# Predictions of a model fitted to DFT for known or invented materials (not simulated directly)

## amorphous La53Ta33Fe14 oxide
ML-r2SCAN+rVV10 results
remark: a learned potential made the glass
density: 6.9 g cm⁻³

## AlMo<sub>4</sub>TaTi<sub>4</sub> (space group No. 162)
ML-r2SCAN results
E<sub>f</sub>: -0.1 eV/atom